{"compound": "Al2Au4GaPt", "space_group": "R-3m", "method": "ML-DFT (r2SCAN)", "imaginary part of the interband dielectric function at 1.25 eV": 29}